At the ML-r2SCAN level, a (1-10)-oriented RuZn16Sn15As24N8 surface [P1] shows a surface energy of 0.70 J/m2.

At the ML-r2SCAN level, a (0001)-oriented RbLi6NpO6 surface [R-3m] (from the bulk band edges) shows an ionization energy of 1.80 eV.

According to ML-r2SCAN, CoGa3 on AlGaSb2(001) has an interface energy of 0.79 J/m².

According to ML-r2SCAN+rVV10, SrCaTeSe [Pmmn] has a hole mass of 0.62 m_e.

At the ML-r2SCAN+rVV10 level, P63/mmc SrIn2P2(0001) on P42/mnm MgF2(101), fit 4 (remark: this method failed a lab check) shows a work of separation of 0.49 J/m².

According to ML-r2SCAN+rVV10, TlAlPo2 [I4/mcm] has an energy of formation of -0.32 eV/atom.

At the ML-r2SCAN level, Al/Mn site exchange in Mn5Al8 [R3m] (charge: 0) shows an energy to exchange two nearby atoms of -0.12 eV.

At the ML-r2SCAN level, LaTaNb5AlAu4 [Cmmm] shows a bulk modulus of 143 GPa.